Task: estimate the ML-r²SCAN+rVV10 result for the (12-32) surface of strontium erbium rhodium oxide Sr3ErRhO6 (space group R-3c) (remark: 4f levels left out).
Answer: ionization energy 3.37 eV

Q: What does ML-r²SCAN give for GaSi3 on amorphous SiO2 (remark: a learned potential made the glass; this method failed a lab check)?
A: The effective work function is 4.12 eV.

Q: What does ML-r²SCAN give for Rb2RhF5 (space group P4/mmm) (at 300 K)?
A: The isotopically pure lattice thermal conductivity is 1.10 W/(m K).

Task: estimate the ML-r²SCAN result for non-crystalline Y-Zr (48 at.% Zr, balance Y) (remark: a learned potential made the glass).
Answer: formation energy 0.16 eV/atom

Q: What does ML-HSE06 + SOC give for Si0.875Ge0.0625Sn0.0625/Sn0.84375Ge0.15625 on Si0.125Ge0.875(001) (remark: this method failed a lab check)?
A: The electron barrier from the first layer into the second is 0.37 eV.

Task: estimate the ML model of a learned potential result for As-S-Sb-Ge glass (24 at.% S, 21 at.% Sb and 13 at.% Ge, balance As).
Answer: density 4.55 g/cm³

Q: What does ML-r²SCAN and r²SCAN+rVV10 give for the mercury thallium sulfide HgTl2S4 (space group I-4)?
A: The electronic permittivity is 8.3.

Q: What does ML-r²SCAN+rVV10 give for ordered Cs2Hg0.5Cd0.5Sn (space group P-1)?
A: The hole mass is 1.51 m_e.

Task: estimate the ML-r²SCAN result for the (110) surface of thorium tin oxide ThSn2O6 (space group Pbcn).
Answer: ionization energy 6.64 eV

Q: What does ML-r²SCAN+rVV10 with HSE06 band edges give for the CdO(100) [Fm-3m]/BaTe(100) [Fm-3m] heterojunction?
A: The valence offset (film less substrate) is -0.98 eV.

Task: estimate the ML-r²SCAN+U and HSE06 result for the strontium iron oxide SrFeO2 (space group P-421m).
Answer: static permittivity 13.2

Task: estimate the ML-r²SCAN+rVV10 result for the (10-10) surface of lithium strontium antimonide Li4SrSb2 (space group R-3m).
Answer: surface energy 0.67 J/m2

Q: What does ML-r²SCAN with HSE06 band edges give for the ZnO(000-1)/ZrNi2Ga interface (remark: this method failed a lab check)?
A: The electron barrier is 0.10 eV.

Q: What does ML-r²SCAN give for the (110) surface of TiPtIrMn (space group F-43m)?
A: The work function is 4.54 eV.

Q: What does ML-r²SCAN+rVV10 give for Nb4MoSe10 (space group R3m)?
A: The shear modulus is 28.2 GPa.

Q: What does ML-r²SCAN give for Cs2NiRh intermetallic (space group P-6m2)?
A: The plasma frequency is 2.58 eV.

Task: estimate the ML-r²SCAN result for La22Ba10Hf9.6O50.8N7.6 glass (remark: a learned potential made the glass).
Answer: static dielectric constant 21.5

Q: What does ML-r²SCAN give for Si in dilute solid solution in Zn (space group I-43m)?
A: The heat of solution from its element is 0.73 eV.

Q: What does ML-HSE06 give for GaVO3 (space group Cmcm)?
A: The electronic permittivity is 4.44.

Task: estimate the ML-HSE06 result for F vacancy in BaF2 (space group Pnma) (remark: further charges may be stable).
Answer: transition level above valence band (+1/0) 6.94 eV

Q: What does ML-r²SCAN+rVV10 with HSE06 band edges give for the CoSi2(111) [Fm-3m]/Cu3AsS4(010) [Pmn21] interface (remark: this method failed a lab check)?
A: The electron barrier is 0.39 eV.

Task: estimate the ML-r²SCAN+rVV10 with HSE06 band edges result for Na(110) deposited on BeAl2O4(101).
Answer: electron barrier 3.49 eV

Task: estimate the ML-r²SCAN+rVV10 with HSE06 band edges result for P-3m1 Er2O2Se(0001) on P63/mmc WSe2(0001), fit 2 (remark: 4f levels left out).
Answer: valence offset (film less substrate) 0.34 eV

Q: What does ML-r²SCAN give for Ru solute in Al at 800 K?
A: The free energy of segregation to grain boundaries is -0.47 eV.